# Learned estimates of DFT results (not calculations)

Within ML-r2SCAN with HSE06 band edges, a substitutional Cr impurity at the Cu site in Cu₂HgGeS₄ in Pmn2₁ (defect formation energy minimized over growth conditions) (remark: further charges may be stable) is found to have a formation energy with Fermi level at valence band top (charge 0) of 1.89 eV.

Within ML-r2SCAN with HSE06 band edges, Cl on O's site in Ir2MoO6 in P42/mnm (in the growth that favours it most) (remark: further charges may be stable) is found to have a formation energy with Fermi level at valence band top (charge 0) of 3.09 eV.

Within ML-r2SCAN+rVV10 with HSE06 band edges, interstitial Se in Bi2Se3 in R-3m (in the growth that favours it most) (remark: further charges may be stable) is found to have a formation energy with Fermi level at valence band top (charge 0) of 1.46 eV.

Interstitial O in Na2Li4Ti18O39 in C2/m (in the growth that favours it most) was studied in ML-r2SCAN with HSE06 band edges (remark: further charges may be stable), where its formation energy with Fermi level at valence band top (charge 0) equals 1.86 eV.

H on Te's site in Cs2Te3 in Cmc21 (in the growth that favours it most) was studied in ML-r2SCAN+rVV10 with HSE06 band edges (remark: further charges may be stable), where its formation energy with Fermi level at valence band top (charge 0) equals 2.08 eV.

A substitutional N impurity at the O site in Tl₄TiO₄ in P2₁/c (defect formation energy minimized over growth conditions) was studied in ML-r2SCAN with HSE06 band edges (remark: further charges may be stable), where its formation energy with Fermi level at valence band top (charge 0) equals 3.17 eV.

Antisite S on the Y sublattice in Li₄Y₃ScS₈ in R3̄m (defect formation energy minimized over growth conditions) was studied in ML-r2SCAN+rVV10 with HSE06 band edges (remark: further charges may be stable), where its formation energy with Fermi level at valence band top (charge 0) equals 2.34 eV.

A substitutional N impurity at the O site in In₂O(PO₄) in P1̄ (defect formation energy minimized over growth conditions) was studied in ML-r2SCAN with HSE06 band edges (remark: further charges may be stable), where its formation energy with Fermi level at valence band top (charge 0) equals 1.99 eV.

Within ML-r2SCAN with HSE06 band edges, a substitutional N impurity at the O site in La₄Zr₃O₁₂ in P1 (defect formation energy minimized over growth conditions) (remark: further charges may be stable) is found to have a formation energy with Fermi level at valence band top (charge 0) of 1.89 eV.

Within ML-r2SCAN with HSE06 band edges, a substitutional B impurity at the Ge site in Ag₂BeGeS₄ in I4̄ (defect formation energy minimized over growth conditions) (remark: further charges may be stable) is found to have a formation energy with Fermi level at valence band top (charge 0) of 1.39 eV.

A N-site vacancy in manganese silicon nitride (MnSiN₂) in Pna2₁ (defect formation energy minimized over growth conditions) was studied in ML-r2SCAN with HSE06 band edges (remark: further charges may be stable), where its formation energy with Fermi level at valence band top (charge 0) equals 2.89 eV.

Tm on Y's site in Y2Si2O7 in P21/m (in the growth that favours it most) was studied in ML-r2SCAN with HSE06 band edges (remark: further charges may be stable), where its formation energy with Fermi level at valence band top (charge 0) equals 0.13 eV.

Within ML-r2SCAN+rVV10 with HSE06 band edges, a substitutional Mg impurity at the Y site in YSbSe₃ in P2₁/m (defect formation energy minimized over growth conditions) (remark: further charges may be stable) is found to have a formation energy with Fermi level at valence band top (charge 0) of 0.63 eV.

A substitutional N impurity at the Sb site in RbSb₂ in C2/m (defect formation energy minimized over growth conditions) was studied in ML-r2SCAN+rVV10 with HSE06 band edges (remark: further charges may be stable), where its formation energy with Fermi level at valence band top (charge 0) equals 2.84 eV.

H at an interstitial site in CsKPdC₂ in C2/m (defect formation energy minimized over growth conditions) was studied in ML-r2SCAN with HSE06 band edges (remark: further charges may be stable), where its formation energy with Fermi level at valence band top (charge 0) equals 1.42 eV.

A substitutional Li impurity at the Cd site in ordered Mg₀.₂Cd₀.₈S in R3m (defect formation energy minimized over growth conditions) was studied in ML-r2SCAN+rVV10 with HSE06 band edges (remark: further charges may be stable), where its formation energy with Fermi level at valence band top (charge 0) equals 1.15 eV.

Within ML-r2SCAN with HSE06 band edges, F vacancy in Li4AgF5 in C2/m (in the growth that favours it most) (remark: further charges may be stable) is found to have a formation energy with Fermi level at valence band top (charge 0) of 2.66 eV.

Within ML-r2SCAN+rVV10 with HSE06 band edges, W on Si's site in Si2SeS3 in Cm (in the growth that favours it most) (remark: further charges may be stable) is found to have a formation energy with Fermi level at valence band top (charge 0) of 2.90 eV.

Within ML-r2SCAN with HSE06 band edges, Na on Li's site in Li2BeSiS4 in I-42m (in the growth that favours it most) (remark: further charges may be stable) is found to have a formation energy with Fermi level at valence band top (charge 0) of 0.38 eV.

Within ML-r2SCAN with HSE06 band edges, a substitutional Mg impurity at the Al site in La₇Al₃In₁₄Sb₂₄ in F4̄3m (defect formation energy minimized over growth conditions) (remark: further charges may be stable) is found to have a formation energy with Fermi level at valence band top (charge 0) of 0.48 eV.

A substitutional Al impurity at the Zr site in Zr₃SiO₈ in I4̄2m (defect formation energy minimized over growth conditions) was studied in ML-r2SCAN with HSE06 band edges (remark: further charges may be stable), where its formation energy with Fermi level at valence band top (charge 0) equals 2.15 eV.

A Ge-site vacancy in Tc₂Ge₅S₆O₂₆ in P3₁21 (defect formation energy minimized over growth conditions) was studied in ML-r2SCAN with HSE06 band edges (remark: further charges may be stable), where its formation energy with Fermi level at valence band top (charge 0) equals 3.02 eV.

A substitutional Cl impurity at the O site in Ba₄Nb₂O₉ in P6₃/m (defect formation energy minimized over growth conditions) was studied in ML-r2SCAN with HSE06 band edges (remark: further charges may be stable), where its formation energy with Fermi level at valence band top (charge 0) equals 1.95 eV.

Antisite Hg on the Mg sublattice in ordered Mg₀.₅Hg₀.₅Se in Pmc2₁ (defect formation energy minimized over growth conditions) was studied in ML-r2SCAN with HSE06 band edges (remark: further charges may be stable), where its formation energy with Fermi level at valence band top (charge 0) equals 0.01 eV.

Within ML-r2SCAN with HSE06 band edges, a Na-site vacancy in sodium monophosphide (NaP) in P2₁2₁2₁ (defect formation energy minimized over growth conditions) (remark: further charges may be stable) is found to have a formation energy with Fermi level at valence band top (charge 0) of 1.05 eV.

Within ML-r2SCAN with HSE06 band edges, a substitutional Ga impurity at the Ge site in copper zinc germanium sulfide (Cu₂ZnGeS₄) in Pmn2₁ (defect formation energy minimized over growth conditions) (remark: further charges may be stable) is found to have a formation energy with Fermi level at valence band top (charge 0) of 0.93 eV.

A substitutional Ho impurity at the Ga site in ordered Ga₀.₇₅Al₀.₂₅N in P4̄3m (defect formation energy minimized over growth conditions) was studied in ML-r2SCAN with HSE06 band edges (remark: further charges may be stable), where its formation energy with Fermi level at valence band top (charge 0) equals 1.98 eV.

Within ML-r2SCAN with HSE06 band edges, F on S's site in In6S7 in P21/m (in the growth that favours it most) (remark: further charges may be stable) is found to have a formation energy with Fermi level at valence band top (charge 0) of 0.94 eV.

Interstitial O in Y₃LaO₆ in Cmc2₁ (defect formation energy minimized over growth conditions) was studied in ML-r2SCAN with HSE06 band edges (remark: further charges may be stable), where its formation energy with Fermi level at valence band top (charge 0) equals 1.86 eV.

Antisite C on the O sublattice in C₂₀H₂₀N₂O₆ in P1̄ (defect formation energy minimized over growth conditions) was studied in ML-r2SCAN with HSE06 band edges (remark: further charges may be stable), where its formation energy with Fermi level at valence band top (charge 0) equals 2.87 eV.

H at an interstitial site in La₂WO₆ in Pmn2₁ (defect formation energy minimized over growth conditions) was studied in ML-r2SCAN with HSE06 band edges (remark: further charges may be stable), where its formation energy with Fermi level at valence band top (charge 0) equals 1.28 eV.

Within ML-r2SCAN+rVV10 with HSE06 band edges, a substitutional Li impurity at the Ca site in CaIn₄P₄S in R3m (defect formation energy minimized over growth conditions) (remark: further charges may be stable) is found to have a formation energy with Fermi level at valence band top (charge 0) of 1.17 eV.